formula, space group, system, functional, γ_surf [J m-2]
U3Si2Sc2, I4/mmm, (112) surface, ML-r2SCAN, 1.42